Q: What does ML-HSE06 + spin-orbit coupling give for GaN/In0.3125Al0.6875N on Al0.0625Ga0.9375N(0001) (remark: this method failed a lab check)?
A: The conduction band discontinuity ΔE_c (positive if higher in In₀.₃₁₂₅Al₀.₆₈₇₅N) is -0.22 eV.

Task: estimate the ML-RPBE result for K₂Pt₂In(0001) surface (space group P3̄m1, no. 164).
Answer: ΔE_CO* (RPBE) -1.01 eV